Surrogate-model predictions

Within ML-predicted r2SCAN+rVV10, cubic Co2MnGa(110)/trigonal ZrTe2(0001) is found to have a work of separation of 1.07 J/m². cubic Mo3Si(100)/orthorhombic CaAg(010) was studied in ML-predicted r2SCAN+rVV10, where its work of separation equals 2.34 J/m². orthorhombic SnWO4(010)/orthorhombic YCrO3(001) was studied in ML-predicted r2SCAN+rVV10, where its work of separation equals 0.73 J/m². Within ML-predicted r2SCAN+rVV10, tetragonal Ba2ZnN2(101)/tetragonal HfSiO4(100) is found to have a work of separation of 0.52 J/m². Within ML-predicted r2SCAN+rVV10, I4/mcm Ta5Ge3(110) on I41/a SrMoO4(112) (remark: this method failed a lab check: work of separation) is found to have a work of separation of 1.7 J/m². Within ML-predicted r2SCAN+rVV10, Pm-3n V3Ge(111) on R-3m RbTmO2(0001) (remark: this method failed a lab check: work of separation) is found to have a work of separation of 0.47 J/m². Within ML-predicted r2SCAN+rVV10, hexagonal Pt2B(0001)/rhombohedral CaCO3(10-11) (remark: this method failed a lab check: work of separation) is found to have a work of separation of 0.6 J/m². tetragonal MoO2(001)/cubic Xe(100) was studied in ML-predicted r2SCAN+rVV10 (remark: this method failed a lab check: work of separation), where its work of separation equals 0.22 J/m². cubic Pd(100)/cubic Rb2Se(110) was studied in ML-predicted r2SCAN+rVV10 (remark: this method failed a lab check: work of separation), where its work of separation equals 1.22 J/m². orthorhombic CrB4(100)/cubic HgF2(100) was studied in ML-predicted r2SCAN+rVV10 (remark: this method failed a lab check: work of separation), where its work of separation equals 4.04 J/m². P-3m1 Ni2In3(10-10) on P4/mmm K2PdCl4(100) was studied in ML-predicted r2SCAN+rVV10 (remark: this method failed a lab check: work of separation), where its work of separation equals 0.44 J/m². Within ML-predicted r2SCAN+rVV10, Ir(001) on Sn-ended Zr2SnC(0001) (211 MAX structure) (remark: this method has passed no lab check, and failed one on pairs that react) is found to have a work of separation of 4.34 J/m².